Within ML-r²SCAN+rVV10, TaB2(10-11) with a V3Sb(111) overlayer is found to have a CPD of -0.6 eV.

Within ML-r²SCAN+rVV10, Hf5Si3(0001) with a Sn(101) overlayer is found to have a CPD of 1.0 eV.

Within ML-r²SCAN+rVV10, Bi(01-12) with a TiB(001) overlayer is found to have a CPD of -0.3 eV.

CrO2(110) with a PtSn(10-11) overlayer was studied in ML-r²SCAN+rVV10, where its CPD equals -1.5 eV.

Within ML-r²SCAN+rVV10, AuSn(0001) with a Pd3S(110) overlayer is found to have a CPD of 0.5 eV.

P6222 TaGe2(10-10) on I4/mmm Hf3Te2(001) was studied in ML-r²SCAN+rVV10, where its CPD equals -0.2 eV.

Within ML-r²SCAN+rVV10, I4/mmm In(101) on Fm-3m LaS(100) is found to have a CPD of 1.9 eV.

Within ML-r²SCAN+rVV10, hexagonal C(0001) with a Cu6Sn5(110) overlayer is found to have a CPD of 0.1 eV.

LaGa2(10-12) with a Mo2GaC(10-10) overlayer was studied in ML-r²SCAN+rVV10, where its CPD equals 0.7 eV.

Ru(0001) with a NbRh3(100) overlayer was studied in ML-r²SCAN+rVV10, where its CPD equals -0.4 eV.

Fm-3m TiC(100) on P63/mmc Ti2InN(10-10) was studied in ML-r²SCAN+rVV10, where its CPD equals 0.7 eV.

ZrMo2(100) with a BaNb7O9(001) overlayer was studied in ML-r²SCAN+rVV10, where its CPD equals -0.5 eV.

BiTi8O7(010) with a TaS2(0001) overlayer was studied in ML-r²SCAN+rVV10, where its CPD equals 3.0 eV.

Within ML-r²SCAN+rVV10, LaCuO3(01-12) with a PtAl(100) overlayer is found to have a CPD of -1.8 eV.

Within ML-r²SCAN+rVV10, Pm-3m Sr3SnO(110) on P63/mmc Zr(10-11) is found to have a CPD of -1.9 eV.

Within ML-r²SCAN+rVV10, ZrIr3(100) with a Pt(100) overlayer is found to have a CPD of 0.9 eV.